Machine-learning estimates, not calculations

- tetragonal YSi₂(001) on bcc Nb(100): ML-estimated r²SCAN+rVV10 ideal work of separation 4.2 J/m2
- C15 YNi₂(110) on cubic ScSb(100): ML-estimated r²SCAN+rVV10 ideal work of separation 2.3 J/m2
- Pm-3m MgPd(110) on P63/mmc Nb2AlC(0001): ML-estimated r²SCAN+rVV10 ideal work of separation 3.5 J/m2
- Pnma Nb2C(100) on R-3c NaNO3(10-14): ML-estimated r²SCAN+rVV10 (remark: this method failed a lab check: work of separation) ideal work of separation 2.3 J/m2
- cubic TaN(100) on monoclinic Ni₃Sn₄(001): ML-estimated r²SCAN+rVV10 ideal work of separation 2.4 J/m2
- Pm-3m CoAl(111) on Fm-3m Cs2PtCl6(111): ML-estimated r²SCAN+rVV10 (remark: this method failed a lab check: work of separation) ideal work of separation 1.1 J/m2
- fcc Rh(111) on cubic TiRu(100): ML-estimated r²SCAN+rVV10 ideal work of separation 5.7 J/m2
- P63/mmc Tl(0001) on Pm-3m MgAg(111): ML-estimated r²SCAN+rVV10 ideal work of separation 1.3 J/m2
- tetragonal Sn(110) on hexagonal LiO(0001): ML-estimated r²SCAN+rVV10 (remark: this method failed a lab check: work of separation) ideal work of separation 0.7 J/m2
- cubic PbS(100) on tetragonal SrS₂(001): ML-estimated r²SCAN+rVV10 ideal work of separation 0.6 J/m2
- monoclinic Pt₃Si(101̄) on rhombohedral LaAlO₃(112̄0): ML-estimated r²SCAN+rVV10 (remark: this method failed a lab check: work of separation) ideal work of separation 1.9 J/m2
- Fm-3m NdTe(100) on P6/mmm ScB2(10-11): ML-estimated r²SCAN+rVV10 ideal work of separation 1.6 J/m2